These calculated values have been blurred a little, so none is exact

approximate HSE06 predicts that C on B's site next to interstitial H in BN (space group F-43m) has a transition level above valence band (+2/+1) of 1.39 eV.